# ML estimates (not calculations)

According to ML-r²SCAN+rVV10, face-centered cubic Pd(110) on cubic SrTiO3(110) (remark: this method failed a lab check) has a work of separation (WoS) of 1.45 J m⁻².

According to ML-r²SCAN+rVV10, P-3m1 Ti2O(10-10) on I4/mmm Cs2HgO2(001) (remark: this method failed a lab check) has a work of separation (WoS) of 2.56 J m⁻².

At the ML-r²SCAN+rVV10 level, hexagonal Ti(10-10) on rhombohedral perovskite PrAlO3(10-14) (remark: this method failed a lab check) shows a work of separation (WoS) of 2.54 J m⁻².

According to ML-r²SCAN+rVV10, orthorhombic MgGeN2(010) on tetragonal PrOCl(001) (remark: this method failed a lab check) has a work of separation (WoS) of 0.67 J m⁻².

At the ML-r²SCAN+rVV10 level, cubic Li2S(110) on hexagonal NaO(10-10) (remark: this method failed a lab check) shows a work of separation (WoS) of 0.98 J m⁻².

According to ML-r²SCAN+rVV10, tetragonal Sn(100) on rhombohedral In5Cl9(10-11) (remark: this method failed a lab check) has a work of separation (WoS) of 0.27 J m⁻².

According to ML-r²SCAN+rVV10, trigonal CaMg2As2(0001) on tetragonal SnO2(100) (remark: this method failed a lab check) has a work of separation (WoS) of 1.10 J m⁻².

At the ML-r²SCAN+rVV10 level, cubic LaH2(111) on cubic C(111), fit 4 (remark: this method failed a lab check) shows a work of separation (WoS) of 4.08 J m⁻².

According to ML-r²SCAN+rVV10, P4/nmm Bi2OS2(001) on P42/mnm MgF2(110), fit 2 (remark: this method failed a lab check) has a work of separation (WoS) of 0.34 J m⁻².

According to ML-r²SCAN+rVV10, tetragonal TaMoN(001) on cubic HfN(100) (remark: this method failed a lab check) has a work of separation (WoS) of 2.98 J m⁻².

According to ML-r²SCAN+rVV10, tetragonal WO3(001) on tetragonal CuGaS2(103), fit 2 (remark: this method failed a lab check) has a work of separation (WoS) of 0.74 J m⁻².

At the ML-r²SCAN+rVV10 level, trigonal Sb2Te(0001) on cubic InP(100) (remark: this method failed a lab check) shows a work of separation (WoS) of 0.58 J m⁻².

According to ML-r²SCAN+rVV10, Fm-3m RbCl(100) on F-43m GaP(111)B (remark: this method failed a lab check) has a work of separation (WoS) of 0.39 J m⁻².

At the ML-r²SCAN+rVV10 level, Immm Ti3B4(001) on Pm-3m TaIr3(100) (remark: this method failed a lab check) shows a work of separation (WoS) of 5.02 J m⁻².

At the ML-r²SCAN+rVV10 level, cubic LaRh2(111) on rhombohedral Al2O3(01-12) (remark: this method failed a lab check) shows a work of separation (WoS) of 1.71 J m⁻².

According to ML-r²SCAN+rVV10, tetragonal Cu2CdGeSe4(001) on trigonal Si3N4(10-10) (remark: this method failed a lab check) has a work of separation (WoS) of 1.18 J m⁻².